# A fitted model's guesses (not calculations)

With ML-hybrid DFT (HSE06), we obtain for CeScRb2Se4 (P21212, #18) an estimated Eg of 2.9 eV.
With ML-r2SCAN+rVV10, we obtain for SrTiO3(110) on top of hexagonal MoS2(0001) (remark: this method failed a lab check) an interfacial work of separation of 0.3 J/m².
Calculations on the MoB–BeTe(001) interface with ML-r2SCAN with HSE06 band edges (remark: this method failed a lab check) yield a Schottky barrier Φn of 2.2 eV.
With an ML model of the study of a defect (r2SCAN+rVV10, against HSE06's band edges, with one trapped carrier's self-interaction removed), we obtain for an As-on-Si substitution in magnesium silicon nitride (Fd-3m, #227) (remark: further charges may be stable) a formation energy of the defect with the Fermi level at mid-gap, under growth conditions that favour it of 3.2 eV.
With ML-DFT (r2SCAN), we obtain for RuSb on Si(110), with segregated Zr a γ_int of -0.4 J/m².
With ML-r2SCAN+rVV10, we obtain for a neutral vacancy on the S sublattice in UPb2Tl2S6 (C2/m, #12) (S-rich regime) a formation enthalpy of 2.3 eV.
Calculations on Y8GeSbSe6 (I-42m, #121) with ML-DFT (r2SCAN) yield a ρ(300 K) of 31 μΩ·cm.
With ML-r2SCAN+rVV10, we obtain for the Td-MoTe2/monolayer MoSi2N4 junction a rigid work of separation of 0.3 J/m².
Calculations on glassy S58As25Ge17 with ML-DFT (r2SCAN) (remark: a learned potential made the glass) yield an εs of 8.
With ML-r2SCAN+rVV10, we obtain for a (111)-oriented surface of CuVSe4 (Pmmn, #59) an electron work function of 5.3 eV.
With ML-DFT (r2SCAN), we obtain for lanthanum vanadate (I41/amd, #141) (remark: without LO-TO splitting) a top zone-centre optical mode of 885 cm^-1.
With an ML model of a learned potential, we obtain for glassy S57Si15Ge14Sb7Se7 a volumetric mass density of 2.5 g/cm3.
Calculations on In0.375Ga0.625As/Al0.3125Ga0.6875As0.25Sb0.75 on GaAs0.5P0.5(001) with ML-HSE06+SOC (remark: this method failed a lab check) yield a conduction band offset Ec(Al0.3125Ga0.6875As0.25Sb0.75) − Ec(In0.375Ga0.625As) of 0.3 eV.
Calculations on Y3CuAg2Te6 (P42mc) with ML-G0W0 with spin-orbit coupling yield an estimated Eg of 1.2 eV.
With an ML model of a dielectric-dependent hybrid+SOC, we obtain for the NaTa0.5Sb0.5O3/K0.5Ag0.5SbO3 interface, (001) orientation, at the in-plane lattice constant of KSbO3 (remark: this method failed a lab check) a conduction band offset Ec(K0.5Ag0.5SbO3) − Ec(NaTa0.5Sb0.5O3) of -3.0 eV.
Calculations on WMg2AgO6 (P1, #1) with ML-hybrid DFT (HSE06) yield an estimated Eg of 1.7 eV.